orthorhombic As₂Co₃ (space group Pnma), single Co ↔ As site swap, charge: 0; ML-r2SCAN; formation energy of a close antisite pair 2.99 eV
monoclinic Ba₂CeO₆Ru (space group P2₁/m); ML-r2SCAN+U; heat of formation -2.81 eV/atom
hexagonal hafnium (space group P6₃/mmc), isolated Pt solute atom; ML-r2SCAN; dissolution energy from the elemental solute -0.97 eV
orthorhombic FeNi₂Ta₃ (space group Fmm2); ML-r2SCAN; heat of formation -0.16 eV/atom